Surrogate-model predictions

* ThIr5(11-21) (P6/mmm)/CdCN2(01-12) (R-3m): surrogate r²SCAN+rVV10 (remark: this method failed a lab check: work of separation) separation work 1.6 J m-2
* P63/m Nb3S4(10-10) on F-43m BeS(100): surrogate r²SCAN+rVV10 (remark: this method failed a lab check: work of separation) separation work 1.3 J m-2
* Mo(100) (Im-3m)/MgB2(0001) (P6/mmm): surrogate r²SCAN+rVV10 separation work 5.8 J m-2
* TaGe2(0001) (P6222)/In(101) (I4/mmm): surrogate r²SCAN+rVV10 separation work 1.7 J m-2
* MoC(10-10) (P-6m2)/SmSF(001) (P4/nmm): surrogate r²SCAN+rVV10 (remark: this method failed a lab check: work of separation) separation work 1.1 J m-2
* Ta2Si(112) (I4/mcm)/GeO2(101) (P42/mnm): surrogate r²SCAN+rVV10 (remark: this method failed a lab check: work of separation) separation work 3.3 J m-2
* Na(111) (Im-3m)/Mg(0001) (P63/mmc): surrogate r²SCAN+rVV10 separation work 0.7 J m-2
* YB2(10-11) (P6/mmm)/K2PtCl4(001) (P4/mmm): surrogate r²SCAN+rVV10 (remark: this method failed a lab check: work of separation) separation work 2 J m-2
* Sr3SnO(110) (Pm-3m)/Ta5Ge3(110) (I4/mcm): surrogate r²SCAN+rVV10 separation work 1.6 J m-2
* Pnma Nb2C(201) on P-6m2 LiPd(10-10): surrogate r²SCAN+rVV10 separation work 3.5 J m-2
* Pm-3m BaNbO3(100) on Im-3m Li(111): surrogate r²SCAN+rVV10 separation work 1.5 J m-2
* ZrGe2(001) (Cmcm)/Sr2ZnN2(001) (I4/mmm): surrogate r²SCAN+rVV10 (remark: this method failed a lab check: work of separation) separation work 1.5 J m-2
* TiAl3(001) (I4/mmm)/Gd2BiO2(101) (I4/mmm): surrogate r²SCAN+rVV10 separation work 1.8 J m-2
* Mo(110) on WSi2(101) (molybdenum disilicide structure): surrogate r²SCAN+rVV10 (remark: this method has passed no lab check, and failed one on pairs that react) ideal work of separation (W_sep) 4.4 J m-2
* Pnma Ni2Ge(001) on I4/mmm TiAl3(001): surrogate r²SCAN+rVV10 separation work 4.3 J m-2
* Co2FeAl(111) (Fm-3m)/BAs(111)A (F-43m): surrogate r²SCAN+rVV10 (remark: this method failed a lab check: work of separation) separation work 3.9 J m-2
* Al(111) on V2O5(001) (shcherbinaite structure): surrogate r²SCAN+rVV10 (remark: this method failed a lab check: a work of adhesion's change between two substrates) ideal work of separation (W_sep) 2.5 J m-2
* HfSiS(001) (P4/nmm)/Sr3SnO(100) (Pm-3m): surrogate r²SCAN+rVV10 separation work 1.4 J m-2
* NaYS2(10-14) (R-3m)/CoCr2O4(110) (Fd-3m): surrogate r²SCAN+rVV10 separation work 1.3 J m-2
* Au(111) (Fm-3m)/NdZn(110) (Pm-3m): surrogate r²SCAN+rVV10 separation work 2.9 J m-2
* film of CoAl(110) on orthorhombic perovskite-structured NaTaO3(010): surrogate r²SCAN+rVV10 (remark: this method failed a lab check: a work of adhesion's change between two substrates) ideal work of separation (W_sep) 0.6 J m-2
* film of Ta(110) on fluorite-structured BaF2(110): surrogate r²SCAN+rVV10 (remark: this method failed a lab check: a work of adhesion's change between two substrates) ideal work of separation (W_sep) 0.7 J m-2
* Na3OCl(110) (Pm-3m)/RbDyO2(10-14) (R-3m): surrogate r²SCAN+rVV10 separation work 0.7 J m-2
* Fm-3m YB12(110) on P42/mnm IrO2(100): surrogate r²SCAN+rVV10 separation work 4.3 J m-2